# ML estimates for known or invented materials (not simulated directly)

| Crystal | Functional | Remark | VBM of InP0.9375Sb0.0625 relative to AlAs0.3125Sb0.6875 [eV] |
|---|---|---|---|
| InSb0.0625P0.9375/AlSb0.6875As0.3125 heterojunction (substrate: InP(001)) | ML-HSE06 with spin–orbit coupling | this method failed a lab check | -0.46 |